Estimates from a network trained on simulations for possibly hypothetical materials.

Within ML-r2SCAN+rVV10 with HSE06 band edges, monoclinic Sc2Si2O7(110)/orthorhombic CaH2(001) is found to have a valence offset (film less substrate) of -2.27 eV. the HfTeSe bilayer was studied in ML-r2SCAN+rVV10 (remark: this method failed a lab check), where its work of separation equals 0.287 J/m². Within ML-r2SCAN with HSE06 band edges, FeGe on InAlAs2(001) (remark: this method failed a lab check) is found to have an electron barrier of 0.55 eV. Cu3Au(111) on top of CeO2(110) (fluorite structure) was studied in ML-r2SCAN+rVV10 with HSE06 band edges, where its electron barrier equals 0.99 eV. Within ML-r2SCAN, Zr4TiN4 (Pm-3n) is found to have a resistivity at 300 K of 47 μΩ cm. K3NaTh2O6 (C2/m) was studied in ML-r2SCAN, where its mean electron mass equals 0.57 electron masses. Within ML-r2SCAN+rVV10, Cu4TiTe4(102) surface (I-42m) (from the bulk band edges) is found to have an ionization potential of 4.80 eV. Neutral Va(P) in Li4La5Zr2BiP4 (P-3m1) (P-rich limit) was studied in ML-r2SCAN, where its defect formation energy equals 4.60 eV. Within ML-r2SCAN, In in dilute solid solution in Mn (I-43m) is found to have a heat of solution from its element of -0.15 eV. (TiO2)0.802(Ta2O5)0.198 glass was studied in ML-r2SCAN+rVV10 (remark: a learned potential made the glass), where its density equals 5.46 g/cm³. Within ML-r2SCAN, SrRh2Ge4 (P21/c) is found to have a shear modulus of 48.5 GPa. Within ML-r2SCAN, Ra3In2(AsO4)4(010) surface (P21/c) is found to have an ionization potential of 6.42 eV. NaLuMo2O8 (I-4) was studied in ML-r2SCANh (remark: without LO-TO splitting), where its top optical phonon equals 924 cm⁻¹. a Rh2P/BeTe(110) stack was studied in ML-r2SCAN with HSE06 band edges (remark: this method failed a lab check), where its electron barrier equals 1.80 eV. Within ML-r2SCAN, YScAg2O4 (P31m) is found to have a static permittivity of 12.5. Within ML-r2SCAN+rVV10, Sn40As11Te49 glass (at.%) (remark: a learned potential made the glass) is found to have a Young's modulus of 25.4 GPa.